Estimates, from a fitted model

Columns: ML-estimated forbidden gap [eV]; ML-estimated bulk modulus B [GPa]; ML-estimated thermal conductivity [W m⁻¹ K⁻¹]
CaSnCu2S4: 1.9 57 1.6
Pb0.9Ba0.1TiO3: 3.6 78 2.2
Cs2TeCl5.4Br0.6: 2.7 14 0.41
Pb0.78Ag0.22Se (Fm-3m, #225): 0.31 50 0.68
Dy2Bi3S7I: 1.3 45 0.65
Cu0.961Ag0.04Ga4.386Se8.613: 1.7 46 2.3
Ti0.2Zr0.8NiW0.028O3: 2.8 190 3.4
SrMgGeSe4: 2.4 35 1.0